# ML estimates for known or invented materials (not simulated directly)

formula & space group & system & theory & remark & result \\
\hline
Tc$_{3}$Al/amorphous Al$_{2}$O$_{3}$ & - & - & ML-r²SCAN & a learned potential made the glass & unrelaxed work of separation 1.93 J/m² \\
monolayer GaS on ZrSiS & - & - & ML-r2SCAN+rVV10 with HSE06 band edges & this method failed a lab check & electron barrier 1.28 eV \\
Zn$_{2}$Zr$_{3}$O$_{8}$ & P31c & - & ML-r2SCANh & - & electronic permittivity 4.06 \\
amorphous B$_{0.6}$Sm$_{0.4}$O$_{1.5}$/Si insulator-semiconductor interface & - & - & ML-r2SCAN with hybrid band edges & a learned potential made the glass; this method failed a lab check; 4f levels left out & electron barrier 2.41 eV \\
double-layer Mg(OH)$_{2}$ & - & - & ML-r2SCAN+rVV10 & this method failed a lab check & work of separation 0.553 J/m² \\
largely disordered Al3Cu on amorphous ZrO2 & - & - & ML-r²SCAN & a learned potential made the glass; this method failed a lab check & effective work function 3.59 eV \\
CsBaNb$_{2}$O$_{12}$ & Fd$\bar{3}$m & - & ML-r²SCAN & - & formation energy -1.81 eV/atom \\
HfBe$_{3}$GaW & P4/nmm & - & ML-r²SCAN & - & formation energy -0.22 eV/atom \\
SnRhGa & P-62m & Ga migration by the interstitial mechanism, path: the easiest & ML-r2SCAN on a learned potential's paths & - & migration barrier 0.44 eV \\
PbGeO$_{3}$/NaNbO$_{3}$ interface on a (001) PrScO$_{3}$ substrate & - & - & an ML model of a dielectric-dependent hybrid + spin-orbit coupling & this method failed a lab check & hole barrier from the first layer into the second 0.71 eV \\
Ra$_{2}$CrN$_{3}$ & P$\bar{1}$ & at 300 kelvin & ML-r²SCAN & - & isotopically pure lattice thermal conductivity 2.65 W/(m K) \\
YCoS$_{3}$ & Pnma & S monovacancy (V$_\text{S}$) & ML-r2SCAN with HSE06 band edges & further charges may be stable & transition level above valence band (0/-1) 0.78 eV \\
LiCaF$_{3}$ & R$\bar{3}$m & - & ML-r2SCAN+rVV10 & - & predicted band gap 7.66 eV \\
Pm-3m SmRh(110) on I4/mmm Ba2ZnN2(101), fit 3 & - & - & ML-r2SCAN+rVV10 & this method failed a lab check & work of separation 1.31 J/m² \\
WPtAg & P4/nmm & neutral Pt monovacancy (V$_\text{Pt}$), Pt-rich & ML-r²SCAN & - & formation energy 2.13 eV \\
LaMnNi$_{2}$ & Cmcm & - & ML-r2SCAN, quasi-harmonic to first order & - & mean linear thermal expansion at 300 K by r2SCAN 12.6 10⁻⁶/K \\